# ML estimates (not first-principles results)

| Crystal | Symmetry | System | Method | Remark | Result |
|---|---|---|---|---|---|
| titanium aluminum germanide Ti2AlGe | P4/mmm | - | ML-r2SCAN meta-GGA | - | interband ε2 (1.5 eV) 21 |
| P-31c Ti6O(10-10) on top of P6_3mc CdS(10-10) | - | - | ML-r2SCAN+rVV10 with HSE06 band edges | this method failed a lab check | hole barrier 2.2 eV |
| Ge3 Ir3 Mg4 Zr4 | R-3m | - | ML-r2SCAN meta-GGA | - | states at the Fermi level 0.43 per eV per atom |
| B2 Ge2 O7(001) slab | C2/m | - | ML-r2SCAN meta-GGA | - | tensile surface stress averaged over directions -0.7 N/m |
| Al1 Ge1 N5 Th2 | I4/mcm | - | ML-r2SCAN+SOC | - | valence spin splitting 0.0 meV |
| Cu3 Ga2 La4 Sn6 Te20 | R-3m | - | ML-r2SCAN+rVV10 | - | reflectance (650 nm) 38 % |
| intermetallic InPdGa | Pnma | - | ML-r2SCAN meta-GGA | - | unscreened plasma energy of free electrons 5.9 eV |
| intermetallic Cu3Be8Al | R3m | - | ML-r2SCAN meta-GGA | - | density 4.4 g/cm³ |
| Ga1 K6 Nb3 O24 Si6 | P2_1 | - | ML-r2SCAN meta-GGA | - | volume 14 Å³/atom |
| C10H14B2Cl4N2O4Pt | P-1 | - | ML-r2SCAN+SOC | - | valence spin splitting 0.0 meV |
| Br2 Pd8 Ta1 | C2/m | - | ML-r2SCAN meta-GGA | - | rms Fermi velocity 3.0 ×10⁵ m/s |
| Bi1 Na1 P2 Se6 | P2_1 | calculated at 300 K | ML-r2SCAN meta-GGA | - | lattice thermal conductivity 0.5 W/(m K) |
| Ca1 La3 O12 Te4 | Pm | - | ML-r2SCAN+U | - | hydrostatic bulk modulus 54 GPa |
| Au1 Fe2 Ge1 Pb1 S5 | I-4 | - | ML-r2SCAN+SOC | - | conduction spin splitting coefficient α 0.399 eV Å |
| PrHg | Pm-3m | - | ML-r2SCAN meta-GGA | - | absorption of a small sphere in water (400 to 700 nm) 20 μm²/μm³ |
| strontium manganese nickel arsenide Sr2MnNi3As4 | P-4m2 | - | ML-r2SCAN meta-GGA | - | interband ε2 (0.5 eV) 42 |
| Mn3O2F4 | P42/mnm | - | ML-r2SCAN+U | - | mean sound speed 3.5 km/s |
| magnesium gallium antimonide MgGaSb6 | P4/mmm | - | ML-r2SCAN meta-GGA | - | cohesive energy 2.5 eV/atom |
| ordered Ga0.3In0.7 | C2/m | - | ML-r2SCAN meta-GGA | - | width of hyperbolic range 0.00 eV |
| K4 O7 Si2 | P-1 | - | ML-HSE06 hybrid DFT | - | predicted least direct gap 5.5 eV |
| intermetallic Tb2IrZn | P2_1/m | - | ML-r2SCAN meta-GGA | - | absorption of a small sphere in water (700 to 1350 nm) 5.5 μm²/μm³ |
| yttrium bismuth telluride Y2BiTe | Pbcm | - | ML-r2SCAN+rVV10 | - | reflectance (633 nm) 31 % |
| Ba1 Fe1 O8 S2 | R-3 | - | ML-r2SCAN+U | - | vibrational free energy (600 K) -24 meV/atom |
| Al1 Li1 O4 Si1 | Pnma | - | ML-r2SCAN meta-GGA | - | highest polar longitudinal frequency 1122 cm-1 |